Neural-network predictions for possibly hypothetical materials:

With ML-r²SCAN, we obtain for Al12Ni5Pd5 (space group #193) an elastic modulus c13 of 92 GPa. With ML-r²SCAN, we obtain for HgPb2Sb2 (space group #166) a cohesion energy calculated with SO coupling of 1.92 eV/atom. With ML-r²SCAN+U, we obtain for Sr6CoCr2O12 (space group #8) a centroid of the phonon DOS of 302 cm⁻¹. With ML-r²SCAN, we obtain for ScPtZn4 (space group #216) an energy of the lowest plasmon mode of 14.0 eV. Calculations on CsSeCAs (space group P-1) with ML-r²SCAN+rVV10 and r²SCAN yield a Fröhlich coupling constant α for electrons of 3.51. Calculations on MoRhO4 (space group #65) with ML-r²SCAN+U yield a reflectance at the dip minimum of 21.9 %. With ML-DD-RSH-CAM, we obtain for Vac_Cu in CuIn3P2Te2 (space group #115) (remark: further charges may be stable) an Ec − ε(-/0) of 0.82 eV. Calculations on Cr2MoO4 (space group #14) with ML-r²SCAN yield a below-bandgap Fresnel reflectance of 0.240.